## Ba8Sr23BiO32 (Pmmm)
ML-PBE0 results
estimated bandgap energy: 1.74 eV

## AlCH (No. 129)
ML-DFT-HSE06 results
estimated bandgap energy: 2.65 eV

## Mg4InPSe4 (Pmc21)
ML-DFT-HSE06 results
estimated bandgap energy: 2.34 eV

## BaPtGeO6 (No. 149)
ML-DFT-HSE06 results
estimated bandgap energy: 0.84 eV

## Li5SbO5 (C2/m)
ML-DFT-HSE06 results
estimated bandgap energy: 4.95 eV

## Sr4Cu4PdS7 (Amm2)
ML-DFT-HSE06 results
estimated bandgap energy: 1.06 eV

## LiCd2YTe4 (I-4)
ML-DFT-HSE06 results
estimated bandgap energy: 2.52 eV

## CrF5 (C2/c)
ML-DFT-HSE06 results
estimated bandgap energy: 2.75 eV

## LiTlRuCl6 (No. 149)
ML-DFT-HSE06 results
estimated bandgap energy: 1.48 eV

## TlAgCdF4 (No. 74)
ML-DFT-HSE06 results
estimated bandgap energy: 3.79 eV

## KYbMo2O8 (No. 60)
ML-DFT-HSE06 results
estimated bandgap energy: 4.47 eV

## Au3O4F (Cmcm)
ML-PBE0 results
estimated bandgap energy: 3.19 eV

## La10Zn6O21 (No. 46)
ML-DFT-HSE06 results
estimated bandgap energy: 2.91 eV

## HgCd2ZnSb4 (No. 24)
ML-DFT-HSE06 results
estimated bandgap energy: 0.32 eV

## MgTiGe3O9 (No. 2)
ML-DFT-HSE06 results
estimated bandgap energy: 4.18 eV

## BaCd15O16 (Im-3m)
ML-DFT-HSE06 results
estimated bandgap energy: 0.86 eV